formula & method & remark & tensile modulus [GPa] \\
\hline
glassy La$_{39.1}$Mg$_{6.4}$O$_{33.8}$N$_{20.7}$ & ML-r²SCAN+rVV10 & a learned potential made the glass & 70 \\
amorphous In51Zn27Sn15W7 oxide & ML-r²SCAN+rVV10 & a learned potential made the glass & 103 \\